Estimates, from a fitted model

# ML-estimated resistivity ρ [μΩ cm]
SrMn<sub>4</sub>Sb<sub>2</sub> (strontium manganese antimonide) (P4<sub>2</sub>/mnm, No. 136): 308
Cu<sub>0.04</sub>PdTe<sub>1.7</sub>Ga<sub>0.3</sub> (P-3m1, No. 164): 82
TiTaZrHfC<sub>4</sub>: 42.1
LaN2: 116
Zn-Au compound Zn<sub>0.9</sub>Au<sub>0.1</sub>: 12.9
ZrSi12: 43.1
HoHf<sub>2</sub>Ge<sub>2</sub> (holmium hafnium germanide): 89
Ru3CuO8: 104
Fe<sub>2</sub>As<sub>0.97</sub>Hg<sub>0.03</sub> (P4/nmm, No. 129): 277
Sr-In-Ag compound SrIn<sub>2</sub>Ag: 29.2
BaRh<sub>3</sub>P<sub>2</sub> (barium rhodium phosphide) (Imma, No. 74): 68
Ce3Al0.3La0.7C0.934N0.025: 177
CaVSe<sub>3</sub> (calcium vanadium selenide): 440
LuMgNb5CoNi: 69
Eu-Ta-Nb compound EuTa<sub>12</sub>Nb<sub>2</sub>: 56
EuZr<sub>2</sub>As<sub>2</sub> (europium zirconium arsenide): 138
Ce-Na compound CeNa: 37.2
GeBiAu: 84
Zr<sub>4</sub>GaN<sub>3</sub> (zirconium gallium nitride) (P6<sub>3</sub>/mmc, No. 194): 111
Rh<sub>17</sub>Se<sub>15</sub> (rhodium selenide): 123
NaInSi: 883
Ni-Pd-Cd compound Ni<sub>11</sub>Pd<sub>4</sub>Cd<sub>9</sub> (Cmmm, No. 65): 12.8
Cd<sub>3</sub>Eu<sub>2</sub>As<sub>7</sub>Cu<sub>9</sub> (P-6, No. 174): 115
EuMgSb (europium magnesium antimonide): 198